Compound, Symmetry, Theory, Remark, Highest zone-center phonon frequency [cm⁻¹]
BeMg3K4B12H10F10, C2, ML-DFT-r2SCAN, without LO-TO splitting, 2621
Sr12AlFe3O16, C2/m, ML-DFT-r2SCAN, without LO-TO splitting, 658